Surrogate-model predictions for possibly hypothetical materials (not calculations).

1. amorphous Ta55Hf29Si16 oxide: ML-r2SCAN with HSE06's shift (remark: a learned potential made the glass; this method failed a lab check) real part of the refractive index at 633 nm 1.986
2. Rb2TlSbCl6 (R3): ML-r2SCAN+rVV10 SOC-corrected formation energy -1.57 eV per atom